# Values estimated by a neural network for known or invented materials

With ML-DD-r2SCANH, we obtain for CaGaF5 [P21/c] an excess of the least direct gap over the band gap by DD-r2SCANH of 0.00 eV.

With ML-DD-r2SCANH with spin-orbit coupling, we obtain for Al1 Cs3 Se3 [Pccn, no. 56] an excess of the least direct gap over the band gap by DD-r2SCANH of 0.01 eV.

Calculations on BaCa3Zr2Ti2O12 [R3m] with ML-DD-r2SCANH with spin-orbit coupling yield an excess of the least direct gap over the band gap by DD-r2SCANH of 0.00 eV.

Calculations on Cu1 Ga1 Mn1 Se3 [Cc, no. 9] with ML-DD-r2SCANH with spin-orbit coupling yield an excess of the least direct gap over the band gap by DD-r2SCANH of 0.01 eV.

With ML-DD-r2SCANH with spin-orbit coupling, we obtain for Al1 Hg1 Te2 [R3m, no. 160] an excess of the least direct gap over the band gap by DD-r2SCANH of 0.05 eV.

Calculations on H5 K3 Na2 [Fddd, no. 70] with ML-DD-r2SCANH with spin-orbit coupling yield an excess of the least direct gap over the band gap by DD-r2SCANH of 0.03 eV.

Calculations on Hg1 I3 Mg2 Sb1 [Pmm2, no. 25] with ML-DD-r2SCANH with spin-orbit coupling yield an excess of the least direct gap over the band gap by DD-r2SCANH of 0.01 eV.

With ML-DD-r2SCANH with spin-orbit coupling, we obtain for SmHo3Al4O12 [Pm] (remark: 4f levels left out) an excess of the least direct gap over the band gap by DD-r2SCANH of 0.04 eV.

Calculations on NaIn(SeO3)2 [R3] with ML-DD-r2SCANH with spin-orbit coupling yield an excess of the least direct gap over the band gap by DD-r2SCANH of 0.18 eV.

With ML-DD-r2SCANH with spin-orbit coupling, we obtain for PbFeIn9Th(BO3)12 [P3] an excess of the least direct gap over the band gap by DD-r2SCANH of 0.13 eV.

Calculations on Al2 S1 Te2 [Imm2, no. 44] with ML-DD-r2SCANH with spin-orbit coupling yield an excess of the least direct gap over the band gap by DD-r2SCANH of 0.10 eV.

With ML-DD-r2SCANH with spin-orbit coupling, we obtain for Al1 Ga1 I4 [Pna21, no. 33] an excess of the least direct gap over the band gap by DD-r2SCANH of 0.06 eV.

Calculations on Mg3HgSe4 [P-43m] with ML-DD-r2SCANH with spin-orbit coupling yield an excess of the least direct gap over the band gap by DD-r2SCANH of 0.00 eV.

With ML-DD-r2SCANH with spin-orbit coupling, we obtain for Be1 O7 Pb2 Ti2 [P42/mnm, no. 136] an excess of the least direct gap over the band gap by DD-r2SCANH of 0.07 eV.

Calculations on MgSr4O5 [C2/c] with ML-DD-r2SCANH with spin-orbit coupling yield an excess of the least direct gap over the band gap by DD-r2SCANH of 0.02 eV.

With ML-DD-r2SCANH, we obtain for Mg1 Na3 O4 [P63mc, no. 186] an excess of the least direct gap over the band gap by DD-r2SCANH of 0.03 eV.

Calculations on Cu1 Rb1 S3 Se1 [P213, no. 198] with ML-DD-r2SCANH with spin-orbit coupling yield an excess of the least direct gap over the band gap by DD-r2SCANH of 0.03 eV.

With ML-DD-r2SCANH with spin-orbit coupling, we obtain for Cd2 Se6 Te2 [R-3, no. 148] an excess of the least direct gap over the band gap by DD-r2SCANH of 0.19 eV.

Calculations on F3 Tl1 [Pnma, no. 62] with ML-DD-r2SCANH with spin-orbit coupling yield an excess of the least direct gap over the band gap by DD-r2SCANH of 0.00 eV.

With ML-DD-r2SCANH with spin-orbit coupling, we obtain for As2 Be1 Cd2 In2 S1 Se2 [Imm2, no. 44] an excess of the least direct gap over the band gap by DD-r2SCANH of 0.00 eV.

Calculations on Be4 S5 Zn1 [P63mc, no. 186] with ML-DD-r2SCANH with spin-orbit coupling yield an excess of the least direct gap over the band gap by DD-r2SCANH of 0.46 eV.

Calculations on As1 Nb2 P1 S10 [P1, no. 1] with ML-DD-r2SCANH with spin-orbit coupling yield an excess of the least direct gap over the band gap by DD-r2SCANH of 0.06 eV.

With ML-DD-r2SCANH with spin-orbit coupling, we obtain for Er2 Lu1 P3 Se12 [P-1, no. 2] (remark: 4f levels left out) an excess of the least direct gap over the band gap by DD-r2SCANH of 0.05 eV.

Calculations on B7 O18 Ta3 [C2/m, no. 12] with ML-DD-r2SCANH with spin-orbit coupling yield an excess of the least direct gap over the band gap by DD-r2SCANH of 0.09 eV.

Calculations on Na3 O4 P1 [C2/c, no. 15] with ML-DD-r2SCANH yield an excess of the least direct gap over the band gap by DD-r2SCANH of 0.02 eV.

Calculations on SrTa2CdO7 [Cm] with ML-DD-r2SCANH with spin-orbit coupling yield an excess of the least direct gap over the band gap by DD-r2SCANH of 0.24 eV.

Calculations on CuAlSO [Cc] with ML-DD-r2SCANH with spin-orbit coupling yield an excess of the least direct gap over the band gap by DD-r2SCANH of 0.02 eV.

Calculations on ZnGa2GeN4 [Pmn21] with ML-DD-r2SCANH with spin-orbit coupling yield an excess of the least direct gap over the band gap by DD-r2SCANH of 0.00 eV.

Calculations on Cs6 Ga3 Mg1 P8 Sn1 Tl3 [P-1, no. 2] with ML-DD-r2SCANH with spin-orbit coupling yield an excess of the least direct gap over the band gap by DD-r2SCANH of 0.06 eV.

With ML-DD-r2SCANH with spin-orbit coupling, we obtain for Li2BaMg2GeTe2 [R-3m] an excess of the least direct gap over the band gap by DD-r2SCANH of 0.82 eV.

With ML-DD-r2SCANH with spin-orbit coupling, we obtain for Cs2Sr6RuN3Cl2F7 [Fmmm] an excess of the least direct gap over the band gap by DD-r2SCANH of 0.05 eV.

With ML-DD-r2SCANH with spin-orbit coupling, we obtain for MgBeTe2 [I-42d] an excess of the least direct gap over the band gap by DD-r2SCANH of 0.00 eV.